Compound & Method & Remark & Conduction-band edge of In$_{0.375}$Ga$_{0.625}$As above that of In$_{0.25}$Al$_{0.4375}$Ga$_{0.3125}$As$_{0.5}$P$_{0.5}$ [eV] \\
\hline
In$_{0.25}$Al$_{0.4375}$Ga$_{0.3125}$As$_{0.5}$P$_{0.5}$/In$_{0.375}$Ga$_{0.625}$As interface (substrate: GaAs(001)) & ML-HSE06 + spin-orbit coupling & this method failed a lab check & -0.6 \\